# Neural-network predictions for real and hypothetical materials (not calculations)

an ML model of the study of adsorption in HSE06+D4 (starting from r²SCAN's structures) run on FrAmSe4(0 0 1) (No. 125) finished: adsorption energy of carbon from HSE06 with the D4 dispersion correction = 4.7 eV
ML-r²SCAN run on MgAl3P3S(2 1 0) (No. 31) finished: E_surf = 0.8 J/m²
ML-r²SCAN with HSE06 band edges run on DyCrO4F (No. 14), Dy-site Co (remark: further charges may be stable; 4f levels left out) finished: (+1/0) level relative to the valence band maximum = 0.8 eV
ML-r²SCAN with hybrid band edges run on amorphous Ho2Si2O7 on Ge (remark: a learned potential made the glass; this method failed a lab check; 4f levels left out) finished: conduction band discontinuity (Ho2Si2O7 relative to Ge) = 3.4 eV